Rough figures, taken from calculations and perturbed at random

diamond, Al on C's site next to Al on C's site | approximate HSE06 | binding energy of the neutral pair 2.92 eV